ML-r2SCAN+rVV10 gives YInHfS4 (R-3) a shear modulus of 19.7 GPa.
ML-r2SCAN+rVV10 predicts that RbMnAs (#129) (remark: without LO-TO splitting) has a highest zone-center phonon of 222 cm-1.
ML-r2SCAN+rVV10 gives amorphous Hf46Nb23Zr20Ta11 oxide (remark: a learned potential made the glass) a Young's modulus of 122 GPa.
ML-r2SCAN+rVV10 gives glassy B49Si18H17C16 (2.501 g/cc) (remark: a learned potential made the glass) a formation energy of 0.23 eV/atom.
ML-r²SCAN predicts that Mg3Si7B6Te6 (P3m1) has a predicted band gap of 0.24 eV.
ML-r2SCAN+rVV10 predicts that Pa(OH)5·H2O (#8) has a hole mass of 3.9 m_e.
ML-r2SCAN, quasi-harmonic to first order predicts that Cu6AgP3Pd6 (#12) has a mean linear thermal expansion at 300 K by r2SCAN of 15.9 10⁻⁶/K.
ML-HSE06+SOC gives Al0.6875Ga0.3125N/In0.125Al0.875N on GaN(0001) (remark: this method failed a lab check) a hole barrier from the first layer into the second of 0.04 eV.